Q: What does ML-r2SCAN+rVV10 give for C₆H₁₄Cl₄N₄ in Pnnm, No. 58?
A: The hole eff. mass is 4.7 m0.

Q: What does ML-r2SCAN+rVV10 give for C₆H₅O₄N₃ in Cmm2, No. 35?
A: The estimated band gap is 2.88 eV.

Task: estimate the ML model of a learned potential result for a-Si₀.₈₂Sr₀.₁₂Sc₀.₀₆O₁.₀₆N₀.₅₂.
Answer: ρ_mass 2.90 g/cm3

Task: estimate the ML-r2SCAN result for Y3AgGeSe7 in P63 (at 300 K).
Answer: isotopically pure κ_ph 0.96 W m-1 K-1

Task: estimate the ML-r2SCAN result for the (Ca_Mg + Mg_Ca) defect complex in Ca₃Mg₂Mo₂O₁₁ in P1, No. 1 (charge: 0).
Answer: swap energy ΔE_swap for two nearby atoms 1.39 eV

Task: estimate the ML-r2SCAN+rVV10 result for amorphous Al68P18Mg14 oxide (remark: a learned potential made the glass).
Answer: mass density ρ_m 2.95 g/cm3

Task: estimate the ML-r2SCAN result for the crystalline ZrC/amorphous ZrO₂ interface (remark: a learned potential made the glass; this method failed a lab check).
Answer: metal gate effective work function 4.39 eV

Q: What does ML-HSE06 + spin-orbit coupling give for an Al₀.₃₇₅In₀.₆₂₅As/In₀.₁₂₅Al₀.₆₈₇₅Ga₀.₁₈₇₅As₀.₆₈₇₅Sb₀.₃₁₂₅ heterostructure (substrate: In₀.₃₇₅Al₀.₆₂₅Sb(001)) (remark: this method failed a lab check)?
A: The conduction band offset of the second layer with respect to the first layer is 0.46 eV.

Task: estimate the ML-HSE06 result for C₈H₄Br₂O₂(11-1) surface in C2/c, No. 15 (from the bulk band edges).
Answer: ionization energy 6.40 eV

Task: estimate the ML-HSE06 result for AgPN₂ in I-42d, No. 122.
Answer: ε_∞ 5.24

Q: What does ML-r2SCAN+rVV10 give for CoHgPdSnW₄ in I-4, No. 82?
A: The bulk modulus B is 193 GPa.

Q: What does ML-r2SCAN give for a stack with a mixed oxide of radium (75%) and aluminum (25%) between amorphous SiO₂ and amorphous HfO₂ (remark: a learned potential made the glass; this method failed a lab check; the HfO2 is largely crystalline)?
A: The V_th shift is -0.882 V.

Q: What does ML-PBEsol give for Ca₃HfNpScN₆ in C2/m, No. 12?
A: The G is 110 GPa.

Q: What does ML-r2SCAN+rVV10 with HSE06 band edges give for 1L-SnO in contact with Ta(110) (remark: this method failed a lab check)?
A: The barrier height Φ_Bn is 1.60 eV.

Q: What does ML-r2SCAN+rVV10 with HSE06 band edges give for the N_S defect in tungsten(IV) sulfide in P6₃/mmc, No. 194 (growth conditions giving the lowest defect formation energy) (remark: further charges may be stable)?
A: The defect formation energy E^f for a mid-gap Fermi level is 0.86 eV.

Q: What does ML-r2SCAN+rVV10 give for CuAlO₂(10-10) (P6₃/mmc) on top of CaCd₂P₂(0001) (P-3m1) (remark: this method failed a lab check)?
A: The work per unit area to separate the interface into two free surfaces is 0.58 J/m^2.